Surrogate-model predictions

* NiB (010) deposited on Mo₂N (001): ML-predicted r2SCAN+rVV10 interface separation energy 4.1 J m-2
* NbAs (001) deposited on NbO (100): ML-predicted r2SCAN+rVV10 interface separation energy 4 J m-2